These calculated values have been blurred a little, so none is exact

formula; symmetry; case; method; remark; result
α-quartz GeO2; P3121, trigonal; Y dopant on a Ge site paired with interstitial H; approximate HSE06 hybrid DFT; "the host may rearrange around Y_Ge–H_i(-2); at or just beyond a band edge in HSE06"; (0/-2) thermodynamic transition level above the valence band edge 5.75 eV
SnO2; P42/mnm; N migration by the interstitial mechanism, rutile, charge +3; approximate r2SCAN meta-GGA; -; [0 0 1] migration barrier 0.69 eV
Si; -; Bi substitutional paired with interstitial Ni; approximate HSE06 hybrid DFT; -; binding energy Eb ((Bi_Si-Ni_i)^{+1} formed from Bi_Si^{+1} + Ni_i^{0}, > 0 is attractive) 0.11 eV
4H-CSi; P63mc, hexagonal; B dopant on a C site paired with a Mg dopant on a Si site; approximate HSE06 hybrid DFT; B_C–Mg_Si can rearrange into a lower defect; binding energy Eb ((B_C-Mg_Si)^{-1} formed from B_C^{-1} + Mg_Si^{0}, > 0 is attractive) 1.25 eV
monoclinic Ga2O3; -; Zr dopant on a Ga site paired with a vacancy on the Ga sublattice; approximate HSE06 hybrid DFT; "Zr_Ga–v_Ga(+2) can rearrange into a lower defect; the host may rearrange around Zr_Ga–v_Ga(+2); Zr_Ga–v_Ga can rearrange into a lower defect; v_Ga(+2) can rearrange into a lower defect; the host may rearrange around v_Ga(+2); v_Ga can rearrange into a lower defect"; binding energy Eb (Fermi level at the host's own trapped hole's level, > 0 is attractive) -0.58 eV
polar orthorhombic HfO2; Pca21, orthorhombic; Al dopant on a Hf site paired with a Sc dopant on a Hf site; approximate HSE06 hybrid DFT; -; binding energy Eb (Fermi level at the conduction band minimum, > 0 is attractive) 0.47 eV
cubic O3Y2; -; Si dopant on an Y site paired with a vacancy on the O sublattice; approximate HSE06 hybrid DFT; -; binding energy Eb ((Si_Y-V_O)^{-1} formed from Si_Y^{-1} + V_O^{0}, > 0 is attractive) 0.44 eV
ordered crystalline GaInO4Zn; -; Al diffusing interstitially, charge state +3; approximate HSE06 hybrid DFT; "r2SCAN's barrier changed by +0.46 eV from the smaller supercell to the larger, so it may not be converged in the cell's size; In r2SCAN a form with the displaced host atom further from the guest, or the host further rearranged, lies up to 0.2 eV below the lowest compact form"; [0 1 0] migration barrier 1.25 eV
SeZn; -; vacancy on the Se sublattice paired with interstitial H; approximate HSE06 hybrid DFT; at or just beyond a band edge in HSE06; (+3/+1) thermodynamic transition level above the valence band edge 0.41 eV
zincblende BN; -; diffusion of B-site In via B vacancies, charge state -3; approximate HSE06 hybrid DFT; -; 3D migration barrier 3.79 eV
rhombohedral AlLaO3; -; Be diffusing interstitially, charge state +2; approximate r2SCAN meta-GGA; -; 3D migration barrier 1.06 eV
GaN; -; Mn dopant on a Ga site paired with a Si dopant on a Ga site; approximate HSE06 hybrid DFT; -; binding energy Eb ((Mn_Ga-Si_Ga)^{+1} formed from Mn_Ga^{0} + Si_Ga^{+1}, > 0 is attractive) 0.16 eV
BAs; F-43m; Co migration by the interstitial mechanism, zinc-blende, charge +1, unpaired electrons: 2; approximate HSE06 hybrid DFT; -; 3D migration barrier 2.14 eV
alpha-quartz SiO2; P3221; C on Si's site next to C on Si's site; approximate HSE06 hybrid DFT; "the host may rearrange around C_Si–C_Si(-2); some electrons of C_Si–C_Si(-2) may be the host's own; some electrons of C_Si(-2) may be the host's own; the host may rearrange around C_Si(-2)"; binding energy Eb (Fermi level at the conduction band minimum, > 0 is attractive) 1.38 eV
MgO; -; Na dopant on a Mg site paired with a vacancy on the Mg sublattice; approximate HSE06 hybrid DFT; -; binding energy Eb ((Na_Mg-V_Mg)^{+1} formed from Na_Mg^{0} + V_Mg^{+1}, > 0 is attractive) 0.88 eV
2H-MoS2; -; vacancy on the Mo sublattice paired with interstitial H; approximate HSE06 hybrid DFT; -; (-1/-2) thermodynamic transition level above the valence band edge 1.07 eV
rhombohedral FOY; -; Mg diffusing interstitially, charge state +2; approximate r2SCAN meta-GGA; The lowest form's or the saddle's largest moves, in the smaller cell and then in HSE06, add up to over 0.8 Å, so HSE06's value is less sure; 3D migration barrier 2.87 eV
AlN; -; C dopant on a N site paired with a vacancy on the Al sublattice; approximate HSE06 hybrid DFT; "C_N–v_Al(+4) can rearrange into a lower defect; C_N–v_Al(+4) may not be converged; C_N–v_Al can rearrange into a lower defect; v_Al can rearrange into a lower defect"; binding energy Eb ((C_N-V_Al)^{+4} formed from C_N^{+3} + V_Al^{+1}, > 0 is attractive) 7.18 eV
ordered ferroelectric HfO4Zr; -; Mn diffusing interstitially, charge state +3, unpaired electrons: 4; approximate HSE06 hybrid DFT; -; [1 0 0] migration barrier 2.37 eV
corundum (Al2O3); -; Ca dopant on an Al site paired with a Mg dopant on an Al site; approximate HSE06 hybrid DFT; -; (0/-1) thermodynamic transition level above the valence band edge 0.78 eV
AsGa; -; Cu dopant on a Ga site paired with Ga on the As site; approximate HSE06 hybrid DFT; Cu_Ga–Ga_As can rearrange into a lower defect; (-1/-2) thermodynamic transition level above the valence band edge 0.96 eV
zircon-type HfO4Si; -; W diffusing interstitially, charge state +6; approximate r2SCAN meta-GGA; -; [0 0 1] migration barrier 1.76 eV
InP; -; Sn diffusing interstitially, charge state +2; approximate r2SCAN meta-GGA; -; 3D migration barrier 0.98 eV
OZn; -; Cu dopant on a Zn site; approximate HSE06 hybrid DFT; at or just beyond a band edge in HSE06; (0/-1) thermodynamic transition level below the conduction band edge -0.17 eV